| compound | symmetry | method | result |
|---|---|---|---|
| Ni4Nb2O9 | Cc | ML-r²SCAN+U | effective mass of a hole (m*_h) 7.6 m₀ |
| Rb2KYbI6 | Fm-3m | ML-r²SCAN+rVV10 | effective mass of a hole (m*_h) 1.94 m₀ |
| sodium scandium zirconium sulfide (Na2Sc2ZrS6) | C2/m | ML-r²SCAN+rVV10 | effective mass of a hole (m*_h) 0.73 m₀ |
| BiGeSbO5 | Cc | ML-r²SCAN+rVV10 | effective mass of a hole (m*_h) 2.54 m₀ |
| CsHIF7 | P-1 | ML-r2SCAN | effective mass of a hole (m*_h) 23.1 m₀ |
| NaBNb4O12 | P4/mmm | ML-r2SCAN | effective mass of a hole (m*_h) 2.79 m₀ |
| PbMn(SO4)2 | P43212 | ML-r²SCAN+U | effective mass of a hole (m*_h) 9.2 m₀ |
| lead bismuth nickel oxide (PbBi2NiO6) | R3 | ML-r²SCAN+U | effective mass of a hole (m*_h) 4.5 m₀ |
| Ag2CdVF8 | P-1 | ML-r2SCAN | effective mass of a hole (m*_h) 8.2 m₀ |
| MgBeGe2N4 | I-4 | ML-HSE06 with spin-orbit coupling where it matters, averaged at 300 K, over all directions | HSE06 mean hole effective mass m_h* 1.16 m₀ |
| Mg7Zn2As2Te6 | P-3m1 | ML-r²SCAN+rVV10 | effective mass of a hole (m*_h) 0.64 m₀ |
| Na3GdI3Br3 | R3 | ML-r²SCAN+rVV10 | effective mass of a hole (m*_h) 2.24 m₀ |
| gallium lithium platinum chloride (GaLiPtCl6) | P312 | ML-r²SCAN+rVV10 | effective mass of a hole (m*_h) 5.0 m₀ |
| BaAu(HF2)F4 | P-1 | ML-r2SCAN | effective mass of a hole (m*_h) 8.8 m₀ |
| Ba(OH)Cl·2H2O | P4/nmm | ML-r²SCAN+rVV10 | effective mass of a hole (m*_h) 4.8 m₀ |
| C9H17Al10NO | P-1 | ML-r²SCAN+rVV10 | effective mass of a hole (m*_h) 6.4 m₀ |
| BaGe2Te5 | Fd-3m | ML-r²SCAN+rVV10 | effective mass of a hole (m*_h) 0.60 m₀ |
| MgPtTeO6 | P4_2nm | ML-r2SCAN | effective mass of a hole (m*_h) 3.8 m₀ |
| strontium aluminum molybdenum oxide (SrAl2MoO6) | C2/c | ML-r2SCAN | effective mass of a hole (m*_h) 8.9 m₀ |
| Ag3VSeS3 | R3m | ML-r²SCAN+rVV10 | effective mass of a hole (m*_h) 0.79 m₀ |
| cesium cobalt strontium fluoride (Cs2CoSrF6) | P-1 | ML-r²SCAN+U+rVV10 | effective mass of a hole (m*_h) 36 m₀ |
| C7H7Cl2SeO2S | P-1 | ML-r²SCAN+rVV10 | effective mass of a hole (m*_h) 5.1 m₀ |
| AlC6O4Br2·3H2O | C2/c | ML-r²SCAN+U+rVV10 | effective mass of a hole (m*_h) 5.5 m₀ |
| La(CO3)(OH) | P2_12_12_1 | ML-r2SCAN | effective mass of a hole (m*_h) 3.9 m₀ |
| Li2BaSiO4 | P6_3cm | ML-r2SCAN | effective mass of a hole (m*_h) 3.12 m₀ |
| strontium copper silver selenide (SrCuAgSe2) | I4/mcm | ML-HSE06 with spin-orbit coupling where it matters, averaged at 300 K, over all directions | HSE06 mean hole effective mass m_h* 0.59 m₀ |
| sodium lithium molybdenum oxide (NaLi3MoO5) | P-1 | ML-r²SCAN+U | effective mass of a hole (m*_h) 5.9 m₀ |
| K3RbAsPdO5 | Cmcm | ML-r²SCAN+rVV10 | effective mass of a hole (m*_h) 9.4 m₀ |
| Rb2SnCl2Br4 | I4/m | ML-r²SCAN+rVV10 | effective mass of a hole (m*_h) 1.68 m₀ |
| RbLiCuPS2O2 | I-42m | ML-r²SCAN+rVV10 | effective mass of a hole (m*_h) 1.94 m₀ |
| ordered Ge0.125Si0.875C | P3m1 | ML-r²SCAN+rVV10 | effective mass of a hole (m*_h) 0.93 m₀ |
| C11H8Cl2Br2OS | P-1 | ML-r²SCAN+rVV10 | effective mass of a hole (m*_h) 7.3 m₀ |